# Neural-network predictions for known or invented materials

## Pa-3 PtAs2(100) on Pnna GeAsSe(001)
ML-r2SCAN+rVV10 with HSE06 band edges results
valence band offset (film relative to the substrate): 0.94 eV

## tetragonal CuInS2(110) covered by cubic CsCl(110)
ML-r2SCAN+rVV10 with HSE06 band edges results
valence band offset (film relative to the substrate): -2.78 eV

## Cmc21 Mg2PN3(100) on P63/mmc YSF(0001)
ML-r2SCAN+rVV10 with HSE06 band edges results
valence band offset (film relative to the substrate): 1.19 eV

## cubic PbSe(110) covered by perovskite CaSnO3(010)
ML-r2SCAN+rVV10 with HSE06 band edges results
valence band offset (film relative to the substrate): -2.96 eV

## ZnIn2O4(111) [Fd-3m] covered by monoclinic MnPS3(001)
ML-r2SCAN+rVV10 with HSE06 band edges results
valence band offset (film relative to the substrate): -1.05 eV

## cubic ScPdSb(110) covered by hexagonal MoSe2(0001)
ML-r2SCAN+rVV10 with HSE06 band edges results
valence band offset (film relative to the substrate): -1.11 eV

## cubic AlAs(110) covered by orthorhombic SrSnO3(010)
ML-r2SCAN+rVV10 with HSE06 band edges results
valence band offset (film relative to the substrate): -2.58 eV

## P63mc CdSe(10-10) on R-3m RbErO2(0001), fit 2
ML-r2SCAN+rVV10 with HSE06 band edges results
remark: 4f levels left out
valence band offset (film relative to the substrate): -1.29 eV

## hexagonal InN(0001)A covered by cubic CdS(110)
ML-r2SCAN+rVV10 with HSE06 band edges results
valence band offset (film relative to the substrate): -0.23 eV

## F-43m GaP(100) on Pnma LaCrO3(100)
ML-r2SCAN+rVV10 with HSE06 band edges results
valence band offset (film relative to the substrate): 2.02 eV

## orthorhombic PdF4(010) covered by rhombohedral CrBr3(0001)
ML-r2SCAN+rVV10 with HSE06 band edges results
valence band offset (film relative to the substrate): 1.47 eV

## tetragonal AgGaS2(110) covered by fluorite CaF2(111)
ML-r2SCAN+rVV10 with HSE06 band edges results
valence band offset (film relative to the substrate): -4.20 eV